Approximate values from a learned model for materials that may not exist.

Ga-H glass (14 at.% H, balance Ga, density 2.230 g/cm³)
functional: ML-r²SCAN
remark: a learned potential made the glass
DC dielectric constant: 19.7